Approximate values from a learned model.

When amorphous Ni92Si8 oxide is calculated with ML-DFT (r2SCAN) (remark: a learned potential made the glass), the static relative permittivity is 11.5.